# Values estimated by a neural network for materials that may not exist

ML-r2SCAN+rVV10 with HSE06 band edges run on tetragonal SnO2 (100)/cubic MgSc2S4 (110) finished: valence band offset (SnO2 relative to MgSc2S4) = -2.2 eV
ML-r2SCAN+rVV10 with HSE06 band edges run on rhombohedral Al2O3 (0001)/tetragonal Ba4Sb2O (001) finished: valence band offset (Al2O3 relative to Ba4Sb2O) = -4.5 eV
ML-r2SCAN+rVV10 with HSE06 band edges run on Pnma YAlO3(100) on P3221 SiO2(10-10) finished: valence band offset (YAlO3 relative to SiO2) = 1.2 eV
ML-r2SCAN+rVV10 with HSE06 band edges run on rhombohedral CdCN2 (11-20)/tetragonal PbTiO3 (100) finished: valence band offset (CdCN2 relative to PbTiO3) = 0.3 eV
ML-r2SCAN+rVV10 with HSE06 band edges run on orthorhombic Rb2Se3 (010)/cubic ZnTe (100) finished: valence band offset (Rb2Se3 relative to ZnTe) = -0.8 eV
ML-r2SCAN+rVV10 with HSE06 band edges run on orthorhombic SrHfO3 (101)/tetragonal Ba2SnO4 (001) finished: valence band offset (SrHfO3 relative to Ba2SnO4) = -0.1 eV
ML-r2SCAN+rVV10 with HSE06 band edges run on rhombohedral CaPtF6 (01-12)/orthorhombic SiSe2 (110) finished: valence band offset (CaPtF6 relative to SiSe2) = -2.7 eV
ML-r2SCAN+rVV10 with HSE06 band edges run on rhombohedral RbLuO2 (10-14)/cubic PbS (100), coincidence cell 2 finished: valence band offset (RbLuO2 relative to PbS) = -1.8 eV
ML-r2SCAN+rVV10 with HSE06 band edges run on orthorhombic Cu2MgSiSe4 (010)/cubic Rb2Se (111) finished: valence band offset (Cu2MgSiSe4 relative to Rb2Se) = -1.3 eV
ML-r2SCAN+rVV10 with HSE06 band edges run on cubic KMgF3 (100)/rhombohedral MoS2 (0001) finished: valence band offset (KMgF3 relative to MoS2) = -3.4 eV
ML-r2SCAN+rVV10 with HSE06 band edges run on hexagonal AlN (11-20)/cubic ZnTe (100) finished: valence band offset (AlN relative to ZnTe) = -1.9 eV
ML-r2SCAN+rVV10 with HSE06 band edges run on orthorhombic MgSiN2 (100)/rhombohedral RbLaO2 (0001) finished: valence band offset (MgSiN2 relative to RbLaO2) = -3.2 eV
ML-r2SCAN+rVV10 with HSE06 band edges run on R-3c PrAlO3(10-14) on Fd-3m Gd2Ti2O7(110) (remark: 4f levels left out) finished: valence band offset (PrAlO3 relative to Gd2Ti2O7) = 0.3 eV
ML-r2SCAN+rVV10 with HSE06 band edges run on cubic MgAl2O4 (110)/cubic Li2O (111) finished: valence band offset (MgAl2O4 relative to Li2O) = -1.7 eV
ML-r2SCAN+rVV10 with HSE06 band edges run on orthorhombic CaSc2O4 (001)/monoclinic HfS3 (001) finished: valence band offset (CaSc2O4 relative to HfS3) = 0.0 eV
ML-r2SCAN+rVV10 with HSE06 band edges run on cubic GaP (110)/tetragonal Sr2TiO4 (001) finished: valence band offset (GaP relative to Sr2TiO4) = 2.2 eV
ML-r2SCAN+rVV10 with HSE06 band edges run on hexagonal CdBr2 (0001) [4H polytype]/cubic SrTiO3 (100) finished: valence band offset (CdBr2 relative to SrTiO3) = -1.2 eV
ML-r2SCAN+rVV10 with HSE06 band edges run on cubic Li3NbO4 (100)/orthorhombic SrBi2Ta2O9 (100) finished: valence band offset (Li3NbO4 relative to SrBi2Ta2O9) = -0.2 eV
ML-r2SCAN+rVV10 with HSE06 band edges run on cubic KBr (100)/trigonal MgO2H2 (0001), coincidence cell 2 finished: valence band offset (KBr relative to MgO2H2) = -0.3 eV
ML-r2SCAN+rVV10 with HSE06 band edges run on R-3m Bi2Se3(0001) on Pm-3m BaSnO3(110) finished: valence band offset (Bi2Se3 relative to BaSnO3) = 1.7 eV
ML-r2SCAN+rVV10 with HSE06 band edges run on cubic BaF2 (110)/orthorhombic KAs (010) finished: valence band offset (BaF2 relative to KAs) = -6.4 eV
ML-r2SCAN+rVV10 with HSE06 band edges run on cubic LiCl (100)/cubic AgSbF6 (100) finished: valence band offset (LiCl relative to AgSbF6) = 0.7 eV
ML-r2SCAN+rVV10 with HSE06 band edges run on tetragonal CoF2 (101)/monoclinic HfO2 (10-1) finished: valence band offset (CoF2 relative to HfO2) = 0.3 eV
ML-r2SCAN+rVV10 with HSE06 band edges run on I4/mmm Ca4As2O(101) on Fm-3m MgO(100) finished: valence band offset (Ca4As2O relative to MgO) = 3.3 eV